Machine-learning estimates for materials that may not exist (not calculations)

Calculations on the hexagonal Rh3Pt4 (0001) surface (P63/m) with ML-r2SCAN meta-GGA yield an electron work function of 5.44 eV.
Calculations on tetragonal Ca2SnBiN (P4/mmm) with ML-r2SCAN meta-GGA yield a predicted energy gap of 0.00 eV.
With ML-r2SCAN meta-GGA, we obtain for Nd2Ni2Si (Immm) (remark: 4f levels left out) a predicted energy gap of 0.00 eV.
With ML-r2SCAN meta-GGA, we obtain for Bi in Pd at 600 K a grain boundary segregation free energy of -0.41 eV.
Calculations on orthorhombic SbO2 (antimony tetroxide) (Pna21) with ML-r²SCANh yield a heat of formation of -1.44 eV/atom.
With ML-r²SCAN+rVV10 with HSE06 band edges, we obtain for V (110) in contact with LaOCl (001) a φBn of 1.32 eV.
Calculations on the K0.5Na0.5Ta0.5Nb0.5O3/LaGaO3 interface, pseudomorphic on PbZr0.5Ti0.5O3(001) with an ML model of a dielectric-dependent hybrid with spin–orbit coupling (remark: this method failed a lab check) yield a valence band discontinuity ΔEv (positive if higher in the first layer) of 0.15 eV.
Calculations on the GaAs0.625P0.1875Sb0.1875/AlP0.5As0.5 interface, pseudomorphic on Si0.25Ge0.75(001) with ML-HSE06 with spin–orbit coupling (remark: this method failed a lab check) yield a valence band discontinuity ΔEv (positive if higher in the first layer) of 1.02 eV.